Approximate values from a learned model for known or invented materials:

ML-r²SCAN+rVV10 run on CuSbS [Pnma] finished: bulk modulus K = 67 GPa
ML-DFT (r2SCAN) run on monoclinic O4 Tm2 [C2/m, No. 12] finished: bulk modulus K = 175 GPa